# Output of a DFT surrogate for real and hypothetical materials

Formula & Functional & Remark & Formation energy E_f [eV/atom] \\
\hline
melt-quenched amorphous Ge–As–Te–Se (19 at.% Ge, 21 at.% As, 16 at.% Te and 44 at.% Se) & ML-r²SCAN+rVV10 & a learned potential made the glass & -0.07 \\
melt-quenched amorphous W-O-N (N/(N+O) = 0.08) & ML-r²SCAN+rVV10 & a learned potential made the glass & -2.15 \\
melt-quenched amorphous MgSrPOx (Mg:Sr:P = 66:30:4) & ML-r²SCAN+rVV10 & a learned potential made the glass & -2.93 \\
a-Co–Mo–B (62 at.% Co, 5 at.% Mo and 33 at.% B) & ML-DFT-r2SCAN & a learned potential made the glass & -0.02 \\
amorphous W67Ni25Pt8 & ML-DFT-r2SCAN & a learned potential made the glass & 0.25 \\
a-Ni–Fe–B (54 at.% Ni, 30 at.% Fe and 16 at.% B) & ML-DFT-r2SCAN & a learned potential made the glass & -0.01 \\
melt-quenched amorphous MgZnGaAlOx (Mg:Zn:Ga:Al = 39:38:14:9) & ML-r²SCAN+rVV10 & a learned potential made the glass & -2.28 \\
amorphous Sn60Al21Ga19 oxide & ML-r²SCAN+rVV10 & a learned potential made the glass & -2.05 \\
amorphous As5Te95 & ML-r²SCAN+rVV10 & a learned potential made the glass & 0.13 \\
amorphous Si38N36H26 at 2.530 g/cm³ & ML-r²SCAN+rVV10 & a learned potential made the glass & -0.65 \\
a-Ni–Zr (62 at.% Ni and 38 at.% Zr) & ML-DFT-r2SCAN & a learned potential made the glass & -0.33 \\
amorphous Ni84P14La2 & ML-DFT-r2SCAN & a learned potential made the glass & -0.16 \\
melt-quenched amorphous ZrAlHfOx (Zr:Al:Hf = 57:35:8) & ML-r²SCAN+rVV10 & a learned potential made the glass & -3.53 \\
amorphous Ta67Cu11P12Ba10 oxide & ML-r²SCAN+rVV10 & a learned potential made the glass & -2.91 \\
amorphous Al43Si42Y15 oxide & ML-r²SCAN+rVV10 & a learned potential made the glass & -3.20 \\
melt-quenched amorphous ZrTiHfNbOx (Zr:Ti:Hf:Nb = 58:23:14:5) & ML-r²SCAN+rVV10 & a learned potential made the glass & -3.55 \\